Machine-learning estimates, not calculations

According to ML-estimated r2SCAN+rVV10, a MoO3(100)/ZrS2(0001) junction has a work of interfacial separation of 0.2 J/m^2.
At the ML-estimated r2SCAN+rVV10 level, a ScB2(0001)/ZrMo2(111) junction shows a work of interfacial separation of 7.9 J/m^2.
According to ML-estimated r2SCAN+rVV10, a ZrTe2(0001)/GaAs(110) junction (remark: this method failed a lab check: work of separation) has a work of interfacial separation of 0.2 J/m^2.
At the ML-estimated r2SCAN+rVV10 level, an YbPd(110)/cubic GeTe(110) junction (remark: this method failed a lab check: work of separation) shows a work of interfacial separation of 1.8 J/m^2.
At the ML-estimated r2SCAN+rVV10 level, Cmcm LaRh(111) on P63/mmc TaS2(0001) shows a work of interfacial separation of 1.9 J/m^2.
At the ML-estimated r2SCAN+rVV10 level, Pm-3m HfRu(111) on P63/mmc Ta2AlC(0001) shows a work of interfacial separation of 5.1 J/m^2.
At the ML-estimated r2SCAN+rVV10 level, a NiB(010)/PbS(100) junction (remark: this method failed a lab check: work of separation) shows a work of interfacial separation of 1.2 J/m^2.
According to ML-estimated r2SCAN+rVV10, a Ti3O(0001)/HoTl(111) junction has a work of interfacial separation of 3.1 J/m^2.
At the ML-estimated r2SCAN+rVV10 level, a Fe(110)/BaBr2(001) junction (remark: this method failed a lab check: work of separation) shows a work of interfacial separation of 0.7 J/m^2.
At the ML-estimated r2SCAN+rVV10 level, an Y2Ti2O7(100)/Gd2Ti2O7(100) junction shows a work of interfacial separation of 1.7 J/m^2.
At the ML-estimated r2SCAN+rVV10 level, a PdTe(10-10)/BaAg5(0001) junction shows a work of interfacial separation of 1.4 J/m^2.
According to ML-estimated r2SCAN+rVV10, a Ti3AlC(100)/ZrN(100) junction has a work of interfacial separation of 2.8 J/m^2.
At the ML-estimated r2SCAN+rVV10 level, Ga(010) on Nb2C(0001) (remark: this method has passed no lab check, and failed one on pairs that react) shows a work of separation (WoS) of 3.8 J/m^2.
According to ML-estimated r2SCAN+rVV10, Ca(111) on MoN-ended MoN(11−20) (remark: this method has passed no lab check, and failed one on pairs that react) has a work of separation (WoS) of 2.4 J/m^2.
According to ML-estimated r2SCAN+rVV10, an YbIn(111)/Ho(10-10) junction has a work of interfacial separation of 2.5 J/m^2.
At the ML-estimated r2SCAN+rVV10 level, Pnma ZrGe(001) on Pnma Nb2C(100) shows a work of interfacial separation of 2.9 J/m^2.
According to ML-estimated r2SCAN+rVV10, Sn(100) on Pt-ended PtCoO2(0001) (remark: this method has passed no lab check, and failed one on pairs that react) has a work of separation (WoS) of 4.1 J/m^2.
According to ML-estimated r2SCAN+rVV10, Li(110) on HfSiO4(101) (zircon structure) (remark: this method failed a lab check: a work of adhesion's change between two substrates) has a work of separation (WoS) of 1.9 J/m^2.
At the ML-estimated r2SCAN+rVV10 level, a SmRh(111)/ZrRu(100) junction shows a work of interfacial separation of 4 J/m^2.
According to ML-estimated r2SCAN+rVV10, a Co2AlSi2(0001)/La3TaO7(110) junction (remark: this method failed a lab check: work of separation) has a work of interfacial separation of 1.5 J/m^2.
According to ML-estimated r2SCAN+rVV10, a TaN(11-20) [P-6m2]/MgS(100) junction (remark: this method failed a lab check: work of separation) has a work of interfacial separation of 1.4 J/m^2.
According to ML-estimated r2SCAN+rVV10, a Pb(100)/orthorhombic BaTiO3(010) junction (remark: this method failed a lab check: work of separation) has a work of interfacial separation of 0.5 J/m^2.
At the ML-estimated r2SCAN+rVV10 level, a LaPb3(111)/hexagonal MoTe2(0001) junction (remark: this method failed a lab check: work of separation) shows a work of interfacial separation of 0.5 J/m^2.
According to ML-estimated r2SCAN+rVV10, Re(0001) on ReO3(110) (remark: this method has passed no lab check, and failed one on pairs that react) has a work of separation (WoS) of 1.6 J/m^2.
According to ML-estimated r2SCAN+rVV10, Fm-3m SrO(100) on P-3m1 BaMg2P2(0001) has a work of interfacial separation of 1.2 J/m^2.
According to ML-estimated r2SCAN+rVV10, P63/mcm Ti5Si3(10-10) on R-3m NaN3(01-12) (remark: this method failed a lab check: work of separation) has a work of interfacial separation of 1.3 J/m^2.
According to ML-estimated r2SCAN+rVV10, a Ni3P(101)/Hf(0001) junction has a work of interfacial separation of 4.7 J/m^2.
At the ML-estimated r2SCAN+rVV10 level, a Gd2BiO2(101)/ZrB2(11-20) junction shows a work of interfacial separation of 1.8 J/m^2.
At the ML-estimated r2SCAN+rVV10 level, Pnma TiSi(001) on P42/nmc HgI2(001) (remark: this method failed a lab check: work of separation) shows a work of interfacial separation of 0.8 J/m^2.
At the ML-estimated r2SCAN+rVV10 level, a Pd(100)/AgScSe2(10-12) junction (remark: this method failed a lab check: work of separation) shows a work of interfacial separation of 2 J/m^2.
According to ML-estimated r2SCAN+rVV10, Pb(111) on La-ended La2SiO5(010) (remark: this method failed a lab check: a work of adhesion's change between two substrates) has a work of separation (WoS) of 0.6 J/m^2.
At the ML-estimated r2SCAN+rVV10 level, I4/mmm MoSi2(001) on Pbca ZnSb(001) (remark: this method failed a lab check: work of separation) shows a work of interfacial separation of 1.3 J/m^2.